Approximate values from a learned model for real and hypothetical materials (not calculations):

Calculations on SrAuSb (P3m1) with ML-r²SCAN+rVV10 yield an interband ε2 (1.25 eV) of 5.85.
Calculations on ScZn8Al3 (R3m) with ML-r2SCAN yield an interband ε2 (1.25 eV) of 63.
With ML-r2SCAN, we obtain for Ir9Ga4In6Zn3Sc8 (I4/mmm, no. 139) an interband ε2 (1.25 eV) of 24.5.
With ML-r2SCAN, we obtain for Ir4Al3 (I4/mmm, no. 139) an interband ε2 (1.25 eV) of 16.7.
With ML-r2SCAN, we obtain for ZrTi5In3Te4Ru (Immm, no. 71) an interband ε2 (1.25 eV) of 23.5.
Calculations on Pd2NiCoP2 (Ibam, no. 72) with ML-r2SCAN yield an interband ε2 (1.25 eV) of 21.8.
Calculations on Sn6Au7Sc4 (Im-3m, no. 229) with ML-r2SCAN yield an interband ε2 (1.25 eV) of 40.6.
Calculations on OsTa2Hf2 (I4/mmm, no. 139) with ML-r2SCAN yield an interband ε2 (1.25 eV) of 23.6.